All values below are estimates from a machine-learned model of what the named method would give, not calculations or measurements. Some random noise has been added.

Entry for a complex of Se on the O sublattice and the Be_La substitutional defect at nearest-neighbour separation in LaAlO3: ML-HSE06 neutral-pair binding energy = 2.3 eV.
Result for the TiN(001)/rock salt-type TaN(110) junction incorporating 6.4e14 atoms/cm² of C (remark: not checked against measurements), ML-r2SCAN level, work of adhesion (energy per area to part the interface into relaxed surfaces, leaving the impurity where the energy is lower): about 1.25 J/m2.
For the Tl(0001)/C40-type TaSi2(10-11) interface after the addition of 3.4e14 atoms/cm² of S (remark: not checked against measurements), the separation energy per unit area (after relaxation, impurity kept on the side that minimizes the energy) expected from ML-r2SCAN is about 0.7 J/m².
According to ML-HSE06, the pair binding strength (energy by which the neutral pair lies below its separate neutral constituents) for interstitial Ni and the Fe-on-Zn substitution on neighbouring sites in ZnSe equals about 1.6 eV.
The ML-HSE06 value of the complex binding energy (sum of the two neutral formation energies minus that of the neutral pair) for Ni at an interstitial site with the vanadium-on-Si substitution as its nearest neighbour in silicon is 2.3 eV.
For Sn(100) on LiTaO3(10-10) (lithium niobate structure) with 12.1 atoms/nm² of Al trapped beneath the film (remark: not checked against measurements), ML-r2SCAN gives the relaxed work of separation as 1.02 J/m2.
If ML-r2SCAN+rVV10 is used for an overlayer of NiAl(110) on bixbyite-type Sc2O3(110) with N at a coverage of 3/4 ML at the buried interface (remark: this method failed a lab check: a work of adhesion's change between two substrates), the resulting relaxed work of adhesion is 0.9 J/m2.
The ML-HSE06 number for the defect-defect binding energy of a vacant Ga site adjacent to N substituting for P in GaP (remark: all defects neutral) is 0.8 eV.
With the ML-r2SCAN functional, the dopant segregation energy (best interface site relative to the semiconductor interior, negative if the interface is preferred) for interstitial B placed at the Ni2Si-on-Ge(110) interface (remark: an idealized interface) works out to about -3.1 eV.
For Pd on Si(001) with interstitial Mo at the interface (remark: an idealized interface), we find the ML-r2SCAN energy of segregation (dopant at the optimal interface site minus dopant in the semiconductor) to be -2.6 eV.
